Neural-network predictions (not calculations)

[ML-r²SCAN] IrCo2 (I4/mmm): permittivity at 633 nm (ε2) = 26.9
[ML-r²SCAN] Bi2Pd3Ca2 (C2/m): states at Fermi level with spin-orbit coupling = 0.424 per eV per atom
[ML-r²SCAN] Mn20Ge3B6 (Fm-3m): magnetisation = 0.393 T
[ML-r²SCAN] Nb4RuBa3LiO15 (P-1): electron density of states mass = 4.5 m_e